Approximate values from a learned model for real and hypothetical materials.

* Al4Ga2As3N3 (P2/m): ML-r²SCAN+rVV10 valence-band hole effective mass 0.47 mₑ